Learned estimates of DFT results for known or invented materials.

When orthorhombic SrCa3NiGe2Pt [Cmcm, no. 63] is calculated with ML-DFT (r2SCAN), the formation energy with spin-orbit coupling is -0.72 eV/atom.
We ran ML-r2SCAN+U+rVV10 on triclinic Rb2TlVCl6 [P-1, no. 2] and found that its formation energy with spin-orbit coupling is -1.74 eV/atom.
When orthorhombic YAu2Sn [Pnma, no. 62] is calculated with ML-DFT (r2SCAN), the formation energy with spin-orbit coupling is -0.73 eV/atom.
When tetragonal Sr11ScGa3Ge6Pd12 [P4mm, no. 99] is calculated with ML-DFT (r2SCAN), the formation energy with spin-orbit coupling is -0.75 eV/atom.
When tetragonal BaGeTi2B [I4mm, no. 107] is calculated with ML-DFT (r2SCAN), the formation energy with spin-orbit coupling is -0.44 eV/atom.
We ran ML-DFT (r2SCAN) on rhombohedral La5Ti19 [R-3m, no. 166] and found that its formation energy with spin-orbit coupling is 0.11 eV/atom.
We ran ML-DFT (r2SCAN) on monoclinic K3NaMg2Si2 [Pm, no. 6] and found that its formation energy with spin-orbit coupling is -0.09 eV/atom.
When Pd8Zn2Si [Immm] is calculated with ML-DFT (r2SCAN), the formation energy with spin-orbit coupling is -0.43 eV/atom.
We ran ML-r2SCAN+U on trigonal MnTiTeO6 [P-31c, no. 163] and found that its formation energy with spin-orbit coupling is -2.13 eV/atom.
We ran ML-DFT (r2SCAN) on triclinic La15Hg3TeRh13 [P1, no. 1] and found that its formation energy with spin-orbit coupling is -0.78 eV/atom.
We ran ML-DFT (r2SCAN) on Sc2PtAu6 [C2/m] and found that its formation energy with spin-orbit coupling is -0.63 eV/atom.
We ran ML-r2SCAN+rVV10 on monoclinic CsRb3Cu6Sn2F24 [C2/c, no. 15] and found that its formation energy with spin-orbit coupling is -2.45 eV/atom.
We ran ML-r2SCAN+rVV10 on orthorhombic ZrGeS3Se [Cmc2_1, no. 36] and found that its formation energy with spin-orbit coupling is -1.04 eV/atom.
We ran ML-r2SCAN+rVV10 on monoclinic Ag2Au3S3 [C2, no. 5] and found that its formation energy with spin-orbit coupling is -0.04 eV/atom.
We ran ML-DFT (r2SCAN) on monoclinic Ba2In3Si [C2/m, no. 12] and found that its formation energy with spin-orbit coupling is -0.54 eV/atom.
When HfZr2Ag2Pd2Sb4 [Pm] is calculated with ML-DFT (r2SCAN), the formation energy with spin-orbit coupling is -0.51 eV/atom.